* PtSn/InAs(001) contact: ML-r2SCAN interfacial energy γ 0.79 J m-2